Estimated by a model fitted to DFT

Fm-3m PtIn2(110) on I41/a HfGeO4(112); surrogate r²SCAN+rVV10 (remark: this method failed a lab check: work of separation); work of separation: 1.38 J/m²
TaN(11-20) (P-6m2)/SiO2(001) (P41212); surrogate r²SCAN+rVV10 (remark: this method failed a lab check: work of separation); work of separation: 2.67 J/m²
hexagonal CdS(10-10)/trigonal SrMg2Sb2(0001); surrogate r²SCAN+rVV10; work of separation: 0.79 J/m²
hexagonal AuSn(10-11)/monoclinic BiSe2(10-1); surrogate r²SCAN+rVV10 (remark: this method failed a lab check: work of separation); work of separation: 1 J/m²
cubic BP(110)/Th3P4-type Th3Sb4(110); surrogate r²SCAN+rVV10; work of separation: 1.5 J/m²
perovskite Ti3AlC(100)/cubic Nb3Sn(100); surrogate r²SCAN+rVV10; work of separation: 3.31 J/m²
tetragonal PaAs2(001)/TaN(11-20) (P-62m); surrogate r²SCAN+rVV10; work of separation: 1.23 J/m²
hexagonal Ta5N6(10-10)/cubic LaRu2(100); surrogate r²SCAN+rVV10; work of separation: 4.08 J/m²
hexagonal SrPd5(10-10)/anti-PbCl2-type Cs2S(001); surrogate r²SCAN+rVV10 (remark: this method failed a lab check: work of separation); work of separation: 1.13 J/m²
tetragonal TaTe4(100)/α-V3S(110); surrogate r²SCAN+rVV10; work of separation: 1.31 J/m²
AuCu3-type TmIn3(110)/tetragonal Ta2Ni(211); surrogate r²SCAN+rVV10; work of separation: 3.23 J/m²
hexagonal FeSn(0001)/half-Heusler HoAuSn(110); surrogate r²SCAN+rVV10 (remark: this method failed a lab check: work of separation); work of separation: 2.43 J/m²
Ir(001)/rhombohedral perovskite-type LaAlO3(10−14) stack; surrogate r²SCAN+rVV10 (remark: this method failed a lab check: a work of adhesion's change between two substrates); work of separation: 1.76 J/m²
hexagonal Mg(10-11)/rhombohedral RbTmO2(10-14); surrogate r²SCAN+rVV10 (remark: this method failed a lab check: work of separation); work of separation: 0.82 J/m²
fcc Cu(111)/tetragonal ZnGeAs2(100); surrogate r²SCAN+rVV10 (remark: this method failed a lab check: work of separation); work of separation: 1.75 J/m²
bcc Mo(110)/hexagonal Sr(10-11); surrogate r²SCAN+rVV10; work of separation: 2.14 J/m²